All values below are estimates from a machine-learned model of what the named method would give, not calculations or measurements. Some random noise has been added.

Within the estimated HSE06 approximation, the pairing energy (energy cost of separating the pair) for neutral pair from neutral constituents for Bi_Si-W_Si in zinc blende Si0.5Ge0.5 (ordered alloy) takes the value about 1.25 eV.
Question: For the cobalt–tantalum complex (Co<sub>i</sub>–Ta<sub>Ge</sub>) in zinc-blende SiGe (alloy with ordered site occupancy), what is the complex binding energy (positive means attraction) for neutral defects in estimated HSE06? Answer: 1.08 eV.
The estimated r²SCAN prediction for the segregation energy of a single F interstitial at the interface of SiGe(001) with an overlayer of Re (remark: an idealized interface) is about -0.79 eV.
Our estimated HSE06 estimate of the pairing energy (> 0 is attractive) for neutral defects for Nb on Zn's site next to Se on S's site in zinc-blende ZnS (F-43m) is about 0.45 eV.
Using estimated r²SCAN, we find that the interface segregation energy (referenced to the dopant inside the semiconductor, negative if the best interface site attracts it) for an interstitial Cu atom at the interface of Sn on Si(110) (remark: an idealized interface) is about -1.23 eV.
For a system consisting of Rh(111) bonded to Si-ended La2SiO5(010) with 4.8e14 atoms/cm² of O in between (remark: this method failed a lab check: a work of adhesion's change between two substrates), the estimated r²SCAN+rVV10 relaxed separation work (lower of the values for leaving the impurity on the film or on the substrate) is 1.0 J/m².
This section concerns an interface between TiC (rock salt) and Ge(111) containing an extra Ni atom between lattice sites (remark: an idealized interface), whose segregation energy (negative when the best interface site is more stable than a site inside the semiconductor) in estimated r²SCAN is -1.5 eV.
Estimated interface segregation energy for interstitial Ru at the Nb3Ge/Si(111) interface (remark: an idealized interface) (estimated r²SCAN): about -2.8 eV.
With estimated HSE06, the binding energy of the complex for neutral defects (energy cost of separating the pair) for Ge-site Co complexed with Si-site Ni (Co(Ge)–Ni(Si)) in zinc-blende Si0.5Ge0.5 (#216, an ordered alloy) is about 0.80 eV.
Question: For a single MgBe3V defect in diamond-cubic Ge (Fd-3m), what is the cluster binding energy (isolated neutral vacancy and dopants minus the neutral cluster) in estimated HSE06? Answer: about 2.8 eV.
If estimated r²SCAN+rVV10 is used for the Cu(111)-on-TaSi2(0001) interface carrying 10.2 atoms of O per square nanometre (remark: this method has passed no lab check, and failed one on pairs that react), the resulting impurity-modified work of separation is 1.2 J/m².
If estimated r²SCAN is used for C at a site normally held by Si at an interface site in the TaRu/Si(111) stack (remark: an idealized interface), the resulting interfacial dopant segregation energy is about -0.3 eV.
If you need the binding energy of the complex (neutral defects, isolated defects minus complex) for the (Te_Sb–In_Ga) defect complex in gallium(III) antimonide-I, estimated HSE06 gives 0.69 eV.
